Machine-learning estimates, not calculations

| Compound | Method | Remark | W_sep [J/m2] |
|---|---|---|---|
| Re(10-11) with a MgB2(10-11) overlayer | ML-predicted r2SCAN+rVV10 | - | 4.5 |
| Fm-3m NbN(100) on Fm-3m PaN(100) | ML-predicted r2SCAN+rVV10 | - | 2.1 |
| R-3m RbDyS2(0001) on I-42d AgInS2(101) | ML-predicted r2SCAN+rVV10 | - | 0.3 |
| TiSi2(010) (Cmcm) with an ErSb(100) overlayer | ML-predicted r2SCAN+rVV10 | - | 1.9 |
| P63/mmc Ru(10-10) on P-62m TaN(11-20) | ML-predicted r2SCAN+rVV10 | - | 3.4 |
| Pm-3m Cu3Au(100) on Fd-3m PrMg2(100) | ML-predicted r2SCAN+rVV10 | - | 2.7 |
| NaH(100) with a HfN(100) overlayer | ML-predicted r2SCAN+rVV10 | this method failed a lab check: work of separation | 0.6 |
| Li3Sb(110) with a Ni3C(01-12) overlayer | ML-predicted r2SCAN+rVV10 | this method failed a lab check: work of separation | 2.3 |